Estimated by a model fitted to DFT

Calculations on an InS (101) [Pnnm]/Bi2S3 (100) [Pnma] junction with ML-r²SCAN+rVV10 yield a work of separation per unit area of 0.4 J/m².
With ML-r²SCAN+rVV10, we obtain for a ZrO2 (110) [Fm-3m]/Bi4Ge3O12 (110) [I-43d] junction a work of separation per unit area of 1.9 J/m².
Calculations on Pm-3n Nb3Te(111) on P-3m1 Ti2O(0001) with ML-r²SCAN+rVV10 yield a work of separation per unit area of 4.1 J/m².
With ML-r²SCAN+rVV10, we obtain for Fd-3m Ca2Ta2O7(100) on I41/a SrWO4(112) a work of separation per unit area of 1.2 J/m².
With ML-r²SCAN+rVV10, we obtain for Fm-3m Ar(111) on C2/c LuNbO4(22-1) a work of separation per unit area of 0.2 J/m².
Calculations on a GaN (10-10) [P63mc]/InSe (0001) [R3m] junction with ML-r²SCAN+rVV10 yield a work of separation per unit area of 0.4 J/m².
Calculations on a Ta5N6 (0001) [P63/mcm]/Nb4AlC3 (0001) [P63/mmc] junction with ML-r²SCAN+rVV10 yield a work of separation per unit area of 2.6 J/m².
Calculations on a ZnF2 (100) [P42/mnm]/PbO (100) [Pbcm] junction with ML-r²SCAN+rVV10 yield a work of separation per unit area of 0.3 J/m².
With ML-r²SCAN+rVV10, we obtain for a Cr (110) coating on LiYF4 (112) (scheelite structure) (remark: this method failed a lab check: a work of adhesion's change between two substrates) an interface separation energy of 0.8 J/m².
Calculations on P-421c Pd4Se(001) on Fd-3m LaRu2(100) with ML-r²SCAN+rVV10 yield a work of separation per unit area of 4.1 J/m².
Calculations on a PtGe (101) [Pnma]/MgF2 (110) [P42/mnm] junction with ML-r²SCAN+rVV10 (remark: this method failed a lab check: work of separation) yield a work of separation per unit area of 0.4 J/m².
With ML-r²SCAN+rVV10, we obtain for an IrO2 (100) [P42/mnm]/ZrSe3 (001) [P21/m] junction (remark: this method failed a lab check: work of separation) a work of separation per unit area of 0.6 J/m².